| crystal | symmetry | system | theory | lattice thermal conductivity κl in the absence of isotopic disorder [W/m-K] |
|---|---|---|---|---|
| HSr2Mg(B2O5)(BO3) | P21/c | at 300 K | ML-r2SCAN | 1.9 |